ML-r²SCAN+rVV10 gives monoclinic C11H8HgI3N3O in #12 a mean electron effective mass of 3.2 m_e.

ML-r²SCAN+rVV10 gives monoclinic RhOsSbTeS2 in #4 a mean electron effective mass of 0.95 m_e.

ML-r²SCAN+rVV10 predicts that monoclinic Tl2ThSnSe4 in #10 has a mean electron effective mass of 0.51 m_e.

ML-r²SCAN predicts that orthorhombic sodium niobium oxide in #33 has a mean electron effective mass of 0.82 m_e.

ML-r²SCAN+rVV10 predicts that triclinic Ba5Sr5Sn4As12 in #1 has a mean electron effective mass of 0.62 m_e.

ML-r²SCAN+rVV10 gives Cs2PoBr2Cl4 in I4/mmm a mean electron effective mass of 0.57 m_e.

ML-r²SCAN+rVV10 gives monoclinic Ag3As11 in #8 a mean electron effective mass of 0.235 m_e.

ML-r²SCAN+U gives rhombohedral Tl3Cr3TiO8 in #166 a mean electron effective mass of 0.66 m_e.

ML-r²SCAN+rVV10 gives Ta2Tl4SeS2I8O3 in C2 a mean electron effective mass of 0.97 m_e.

ML-r²SCAN predicts that orthorhombic Ga3IO8 in #65 has a mean electron effective mass of 0.274 m_e.

ML-r²SCAN gives tetragonal RbBaNbO4 in #129 a mean electron effective mass of 0.53 m_e.

ML-r²SCAN+U+rVV10 predicts that ZrBrI in Pmn21 has a mean electron effective mass of 1.13 m_e.

ML-r²SCAN gives orthorhombic Y2IF5 in #71 a mean electron effective mass of 1.14 m_e.

ML-r²SCAN+U predicts that cubic Ba2SrRhO6 in #225 has a mean electron effective mass of 0.98 m_e.

ML-r²SCAN+rVV10 gives Ba2PI in R-3m a mean electron effective mass of 0.45 m_e.

ML-r²SCAN+rVV10 predicts that triclinic P9H13N5O3 in #2 has a mean electron effective mass of 4.1 m_e.

ML-r²SCAN gives Ba3P2O in Pbam a mean electron effective mass of 0.91 m_e.

ML-r²SCAN+rVV10 gives C12Cl14Br2CdN2 in P21/c a mean electron effective mass of 5.3 m_e.

ML-r²SCAN+rVV10 gives tetragonal Ag2CdSiO4 in #75 a mean electron effective mass of 0.42 m_e.

ML-r²SCAN gives trigonal CaBa4F10 in #156 a mean electron effective mass of 0.62 m_e.

ML-r²SCAN, without spin-orbit coupling, over all directions predicts that triclinic Rb3CuO3 in #2 has a mean electron effective mass of 12.5 m_e.

ML-r²SCAN+rVV10 gives orthorhombic C7H4Br2O2 in #19 a mean electron effective mass of 6.4 m_e.

ML-r²SCAN+rVV10 gives trigonal CsNaCd2Sb2 in #164 a mean electron effective mass of 0.075 m_e.

ML-r²SCAN+U+rVV10 gives monoclinic RbMnGeBr5 in #15 a mean electron effective mass of 0.90 m_e.